Neural-network predictions for materials that may not exist (not calculations).

Ba0.5Ca0.5HfO3/YInO3 on KNb0.5Sb0.5O3(001)
functional: an ML model of a dielectric-dependent hybrid + SOC
remark: this method failed a lab check
VBM of Ba<sub>0.5</sub>Ca<sub>0.5</sub>HfO<sub>3</sub> relative to YInO<sub>3</sub>: -0.6 eV

KNbO<sub>3</sub>/PbSnO<sub>3</sub>, strained to SrHfO<sub>3</sub> (001)
functional: an ML model of a dielectric-dependent hybrid + SOC
remark: this method failed a lab check
VBM of KNbO<sub>3</sub> relative to PbSnO<sub>3</sub>: -0.2 eV

NaSbO3/SrSn0.75Ti0.25O3 on NdGaO3(001)
functional: an ML model of a dielectric-dependent hybrid + SOC
remark: this method failed a lab check
VBM of NaSbO<sub>3</sub> relative to SrSn<sub>0.75</sub>Ti<sub>0.25</sub>O<sub>3</sub>: -0.5 eV

BaZr0.75Ti0.25O3/NaSbO3 on NaSbO3(001)
functional: an ML model of a dielectric-dependent hybrid + SOC
remark: this method failed a lab check
VBM of BaZr<sub>0.75</sub>Ti<sub>0.25</sub>O<sub>3</sub> relative to NaSbO<sub>3</sub>: 0.9 eV

Sr<sub>x</sub>Pb<sub>1−x</sub>SnO<sub>3</sub> (x = 0.5)/BaTiO<sub>3</sub>, strained to PbTiO<sub>3</sub> (001)
functional: an ML model of a dielectric-dependent hybrid + SOC
remark: this method failed a lab check
VBM of Sr<sub>0.5</sub>Pb<sub>0.5</sub>SnO<sub>3</sub> relative to BaTiO<sub>3</sub>: 0.3 eV

LaScO<sub>3</sub>/KTa<sub>x</sub>Sb<sub>1−x</sub>O<sub>3</sub> (x = 0.5), strained to YInO<sub>3</sub> (001)
functional: an ML model of a dielectric-dependent hybrid + SOC
remark: this method failed a lab check
VBM of LaScO<sub>3</sub> relative to KTa<sub>0.5</sub>Sb<sub>0.5</sub>O<sub>3</sub>: 0.3 eV

β-(In<sub>x</sub>Ga<sub>1−x</sub>)<sub>2</sub>O<sub>3</sub> (x = 0.25)/β-AlIn<sub>x</sub>Ga<sub>1−x</sub>O<sub>3</sub> (x = 0.5), strained to β-In<sub>0.25</sub>Ga<sub>1.75</sub>O<sub>3</sub> (010)
functional: an ML model of a dielectric-dependent hybrid + SOC
remark: this method failed a lab check
VBM of β-In<sub>0.5</sub>Ga<sub>1.5</sub>O<sub>3</sub> relative to β-AlIn<sub>0.5</sub>Ga<sub>0.5</sub>O<sub>3</sub>: 0.1 eV

SrHf0.75Ti0.25O3/Ba0.5Sr0.5Zr0.75Sn0.25O3 on Ba0.5Pb0.5ZrO3(001)
functional: an ML model of a dielectric-dependent hybrid + SOC
remark: this method failed a lab check
VBM of SrHf<sub>0.75</sub>Ti<sub>0.25</sub>O<sub>3</sub> relative to Ba<sub>0.5</sub>Sr<sub>0.5</sub>Zr<sub>0.75</sub>Sn<sub>0.25</sub>O<sub>3</sub>: 0.3 eV